Properties predicted by machine learning for real and hypothetical materials (not simulated directly).

At the ML-r2SCAN+rVV10 with HSE06 band edges level, monolayer SnSe on HfSiS (remark: this method failed a lab check) shows an n-type barrier height of 1.30 eV.
According to ML-r2SCAN+rVV10 with HSE06 band edges, the Ta₂Se–1L MoSSe (Se side down) interface (remark: this method failed a lab check) has an n-type barrier height of 0.41 eV.
According to ML-r2SCAN+rVV10 with HSE06 band edges, the TaC(100)–1L HfS₂ interface (remark: this method failed a lab check) has an n-type barrier height of 0.25 eV.
According to ML-r2SCAN+rVV10 with HSE06 band edges, monolayer ZrS2 on Au(100) (remark: this method failed a lab check) has an n-type barrier height of 0.36 eV.
At the ML-r2SCAN+rVV10 with HSE06 band edges level, the NbC(100)–1L WSi₂N₄ interface (remark: this method failed a lab check) shows an n-type barrier height of 0.48 eV.
According to ML-r2SCAN+rVV10 with HSE06 band edges, monolayer GaTe on Ru(11-20) (remark: this method failed a lab check) has an n-type barrier height of 0.88 eV.
At the ML-r2SCAN+rVV10 with HSE06 band edges level, the ZrSiS–1L GaTe interface (remark: this method failed a lab check) shows an n-type barrier height of 1.21 eV.
At the ML-r2SCAN+rVV10 with HSE06 band edges level, the VN(100)–1L α-In₂Se₃ (tetrahedral In down) interface (remark: this method failed a lab check) shows an n-type barrier height of 0.04 eV.
At the ML-r2SCAN+rVV10 with HSE06 band edges level, the As(0001)–1L Sb₂Te₃ interface (remark: this method failed a lab check) shows an n-type barrier height of -0.11 eV.
At the ML-r2SCAN+rVV10 with HSE06 band edges level, monolayer MoSSe (S side down) on AuAl2(111) (remark: this method failed a lab check) shows an n-type barrier height of 0.38 eV.
At the ML-r2SCAN+rVV10 with HSE06 band edges level, the Sb(0001)–1L WSSe (Se side down) interface (remark: this method failed a lab check) shows an n-type barrier height of 0.78 eV.
At the ML-r2SCAN+rVV10 with HSE06 band edges level, the VN(100)–1L SnSe interface (remark: this method failed a lab check) shows an n-type barrier height of 0.40 eV.